# Estimates from a network trained on simulations for real and hypothetical materials (not first-principles results)

According to ML-r²SCAN and HSE06, Mg2GaPN4 [Pmn21] has an εs of 8.4.